Formula  Space group  Functional  Reflectivity (633 nm) [%]
trigonal InYPd2Sb2  #156  ML-r2SCAN+rVV10  51.1
hexagonal LaMoCu  #187  ML-r2SCAN meta-GGA  61.5
Y2Te2Ga  Immm  ML-r2SCAN meta-GGA  35.2
orthorhombic Cu2NiO3  #44  ML-r2SCAN meta-GGA  32.8
hexagonal Dy3Co11B4  #191  ML-r2SCAN meta-GGA  59.2
rhombohedral BaSc6Zn3Fe9Ir5  #160  ML-r2SCAN meta-GGA  55.0
orthorhombic BaRhIn  #62  ML-r2SCAN meta-GGA  55.6
hexagonal Ta4GaSiB2  #187  ML-r2SCAN meta-GGA  48.3
hexagonal CaCr2Zn3  #191  ML-r2SCAN meta-GGA  54.5
tetragonal ScAuZnGa2  #119  ML-r2SCAN meta-GGA  51.3
orthorhombic Ba3MnAs4  #71  ML-r2SCAN+rVV10  31.6
orthorhombic Mg2Pd3Zn3  #47  ML-r2SCAN meta-GGA  80.3